Values estimated by a neural network for possibly hypothetical materials (not calculations)

[ML-DFT-r2SCAN] Li4HfZn2N4 (P-1), neutral N vacancy, N-rich: formation energy E_f = 3.1 eV
[ML-DFT-r2SCAN] CaIn3Si8Au8 (P4/mmm), neutral Au vacancy, Au-rich: formation energy E_f = 0.8 eV
[ML-r2SCAN+rVV10] Ca2HgN2 (I4/mmm, #139), neutral N vacancy, N-rich conditions: formation energy E_f = 0.8 eV
[ML-DFT-r2SCAN] Li3Ta4Cu11Sn6O30 (Cc, #9), neutral O vacancy, O-rich conditions: formation energy E_f = 3.3 eV
[ML-DFT-r2SCAN] Nd3Th6N11 (P4bm, #100), neutral N vacancy, N-rich conditions: formation energy E_f = 2.5 eV
[ML-DFT-r2SCAN] TiPd4Sn (F-43m, #216), neutral Ti vacancy, Ti-rich conditions: formation energy E_f = 1.5 eV
[ML-r2SCAN+rVV10] Ca3Y3AgS8 (R-3m), neutral S vacancy, S-rich: formation energy E_f = 3.8 eV
[ML-DFT-r2SCAN] Ca6Ga5Ge3As8N5 (R3m, #160), neutral Ga vacancy, Ga-rich conditions: formation energy E_f = 2.9 eV
[ML-DFT-r2SCAN] Ag7BiO2 (C2/m), neutral O vacancy, O-rich: formation energy E_f = 1.6 eV
[ML-r2SCAN+rVV10] CdIn2SnAs4 (I-42m, #121), neutral As vacancy, As-rich conditions: formation energy E_f = 2.1 eV
[ML-DFT-r2SCAN] Mg2Ir2O7 (Fd-3m, #227), neutral O vacancy, O-rich conditions: formation energy E_f = 1.3 eV
[ML-DFT-r2SCAN] KAc2ScGe2O9 (P-1, #2), neutral O vacancy, O-rich conditions: formation energy E_f = 4.0 eV
[ML-r2SCAN+rVV10] SrCoGe (P4/nmm, #129), neutral Ge vacancy, Ge-rich conditions: formation energy E_f = 3.2 eV
[ML-DFT-r2SCAN] Sc2Pd2Nb (Cmmm, #65), neutral Pd vacancy, Pd-rich conditions: formation energy E_f = 2.2 eV
[ML-DFT-r2SCAN] Tb2As2Pb (P4/mbm, #127), neutral Pb vacancy, Pb-rich conditions: formation energy E_f = 0.7 eV
[ML-r2SCAN+rVV10] Cu2Sn2TeS3 (C2), neutral Te vacancy, Te-rich: formation energy E_f = 1.3 eV
[ML-DFT-r2SCAN] Sc4AuS2 (Cmcm, #63), neutral S vacancy, S-rich conditions: formation energy E_f = 4.9 eV
[ML-r2SCAN+rVV10] ErInTe2 (P-3c1, #165), neutral Te vacancy, Te-rich conditions: formation energy E_f = 3.6 eV
[ML-DFT-r2SCAN] NaKZrSe3 (Cmcm, #63), neutral K vacancy, K-rich conditions: formation energy E_f = 3.3 eV
[ML-DFT-r2SCAN] SnTa3O6 (P63), neutral O vacancy, O-rich: formation energy E_f = 5.4 eV
[ML-DFT-r2SCAN] Al2Co4B3Se (Cmmm, #65), neutral Al vacancy, Al-rich conditions: formation energy E_f = 2.1 eV
[ML-r2SCAN+rVV10] NaAl3AgB3Se5S5 (P-1, #2), neutral Ag vacancy, Ag-rich conditions: formation energy E_f = 1.1 eV
[ML-DFT-r2SCAN] NaAg3O2 (Ibam), neutral O vacancy, O-rich: formation energy E_f = 2.1 eV
[ML-DFT-r2SCAN] YAgSn (P63mc), neutral Sn vacancy, Sn-rich: formation energy E_f = 3.2 eV